Estimated by a model fitted to DFT

## germanium, migration of the P_{Ge}–Vac_{Ge} pair, q=+1
surrogate r2SCAN meta-GGA results
migration barrier: 1.31 eV

## tungsten, migration of the Mn_{W}–Vac_{W} pair
surrogate r2SCAN meta-GGA results
migration barrier: 1.96 eV

## titanium [#194], migration of the O_{Ti}–Vac_{Ti} pair, hcp
surrogate r2SCAN meta-GGA results
migration barrier: 1.18 eV

## magnesium oxide, interstitial N diffusion, q=+3
ML-predicted r2SCAN meta-GGA results
migration barrier: 1.36 eV

## silicon carbide [#186], migration of the Sn_{C}–Vac_{C} pair, 4H, q=-2
surrogate r2SCAN meta-GGA results
migration barrier: 4.58 eV

## cuprous oxide [#224], interstitial Ni diffusion, cuprite, q=+2
surrogate HSE06 hybrid DFT results
migration barrier: 0.77 eV

## boron nitride [#194], interstitial Pt diffusion, hexagonal, q=+2
ML-HSE06 hybrid DFT results
migration barrier: 0.59 eV

## SiGe [#216], interstitial Be diffusion, ordered zinc-blende, q=0
ML-r2SCAN meta-GGA results
migration barrier: 0.64 eV

## zinc telluride, migration of the C_{Te}–Vac_{Te} pair, q=-1
ML-predicted r2SCAN meta-GGA results
migration barrier: 2.01 eV

## silicon nitride [#176], interstitial Cd diffusion, β-phase, q=+1
estimated HSE06 hybrid DFT results
migration barrier: 0.12 eV

## zirconia [#137], migration of the S_{O}–Vac_{O} pair, tetragonal, q=0
ML-HSE06 hybrid DFT results
migration barrier: 2.8 eV

## gallium antimonide, interstitial B diffusion, q=+3
ML-predicted r2SCAN meta-GGA results
migration barrier: 0.84 eV

## zirconium nitride [#225], migration of the Sb_{Zr}–Vac_{Zr} pair, rock-salt
ML-predicted r2SCAN meta-GGA results
migration barrier: 3.41 eV

## cadmium telluride, migration of the W_{Cd}–Vac_{Cd} pair, q=0
estimated HSE06 hybrid DFT results
migration barrier: 1.82 eV

## HfO2 [Pca21], Lu migration by the interstitial mechanism, polar orthorhombic, charge +1
estimated r2SCAN meta-GGA results
migration barrier: 2.2 eV

## molybdenum disulfide [#194], interstitial Nb diffusion, bulk 2H, q=0
ML-r2SCAN meta-GGA results
migration barrier: 1.55 eV

## strontium titanate [#140], interstitial Bi diffusion, tetragonal, q=+3
surrogate r2SCAN meta-GGA results
migration barrier: 1.49 eV

## zinc selenide, interstitial Fe diffusion, q=0
ML-predicted HSE06 hybrid DFT results
migration barrier: 0.52 eV

## lanthanum oxide [#164], interstitial Pd diffusion, hexagonal, q=0
ML-r2SCAN meta-GGA results
migration barrier: 0.62 eV

## gallium arsenide, interstitial Bi diffusion, q=+3
ML-r2SCAN meta-GGA results
migration barrier: 1.43 eV

## IGZO [#10], interstitial Si diffusion, ordered crystalline, q=+2
ML-predicted HSE06 hybrid DFT results
migration barrier: 1.29 eV

## AlAs [F-43m], W migration by the vacancy mechanism, zinc-blende, on Al's site, paired with a vacancy of Al, charge -2
surrogate HSE06 hybrid DFT results
migration barrier: 2.24 eV

## yttrium oxyfluoride [#166], interstitial Fe diffusion, rhombohedral, q=0
surrogate r2SCAN meta-GGA results
migration barrier: 1.87 eV

## gallium nitride, migration of the Te_{N}–Vac_{N} pair, q=+2
ML-HSE06 hybrid DFT results
migration barrier: 4.38 eV